Estimates, from a fitted model

Table. ML-estimated shear modulus [GPa].
MgMnZnSi4NiO12 65
intermetallic V2CoRh 80
Ba0.42Ni4Sb3.3Sn8.7 40
Ba0.42Ni4Sb7.53Sn4.47 43
intermetallic NbAlW (Im-3m, #229) 110
PNbCr2O8 79
palladium oxide (PdO3) (I4/mmm, #139) 42
Cr3Y2As2P6 73